Machine-learning estimates, not calculations

According to estimated HSE06, the Ni_La-Zn_La complex in rhombohedral LaAlO3 (remark: shallow levels aren't counted) has a -2/-3 thermodynamic level below the CBM of 0.96 eV.
At the ML-HSE06 level, S(i)(-2) in zinc-blende AlAs shows a rate-limiting migration barrier of 1.29 eV.
According to ML-predicted HSE06, a vacancy left by a missing Si atom directly beside Fe occupying one Si site in α-quartz SiO2 has a E_B (neutral) of 1.69 eV.
At the ML-estimated HSE06 level, a complex of substitutional carbon on the gallium sublattice and silicon substituting for gallium in In0.5Ga0.5As, with In and Ga in alternate (001) planes (the real alloy is mostly random) shows a binding energy for all-neutral constituents of -0.24 eV.
At the ML-predicted HSE06 level, the nearest-neighbour configuration of the B-on-Cd substitution and the Hf_Cd substitutional defect in zinc-blende CdTe shows a neutral-state association energy of 0.18 eV.
According to ML-HSE06, Na at an interstitial site adjacent to a single Ge atom replacing Ga in β-Ga2O3 (remark: shallow levels aren't counted) has a transition level above valence band (+2/0) of 4.03 eV.
According to estimated r2SCAN, migration of interstitial Y in GaP in F-43m (zinc-blende, charge +1) has an activation energy for migration of 1.44 eV.
According to estimated HSE06, the Ag_Si-Br_Si complex in diamond cubic Si (remark: shallow levels aren't counted) has a 0/-1 charge-state transition energy above the VBM of 1.1 eV.
According to estimated HSE06, a nearest-neighbor pair of Mo on the Sc site and B at a Sc site in bixbyite Sc2O3 has a binding energy evaluated at mid-gap of 0.55 eV.
According to ML-HSE06, the Nb_Zr-Ni_Zr complex in monoclinic ZrO2 has a reaction energy gain for Nb_Zr(+1) + Ni_Zr(+1) → Nb_Zr–Ni_Zr(+2) of -0.07 eV.
According to ML-HSE06, the Sc_Hf-Mn_i pair in HfZrO4 in Pc (an ordered alloy) has a complex binding energy for total charge 0 of 0.49 eV.
According to estimated HSE06, substitutional F on the O site in the first coordination shell of Fe substituting for Hf in monoclinic HfO2 (remark: shallow levels aren't counted) has a thermodynamic 0/-1 level above the valence band of 2.98 eV.
According to estimated r2SCAN, P in interstitial configuration in charge state +1 in SiC (4H) has an activation energy for migration of 1.58 eV.
At the ML-HSE06 level, a missing oxygen atom beside calcium substituting for cerium in ceria (CeO2) in Fm-3m (remark: shallow levels aren't counted) shows a ε(+2/0) − E_V of 0.78 eV.
According to estimated HSE06, Al on the Si sublattice directly beside a single Na atom replacing Si in β-Si3N4 has a neutral-state association energy of 0.88 eV.
At the estimated HSE06 level, the Ge_Si-S_O pair in orthorhombic Si2N2O (remark: shallow levels aren't counted) shows an energy of the +1/0 transition below the conduction band bottom of 5.86 eV.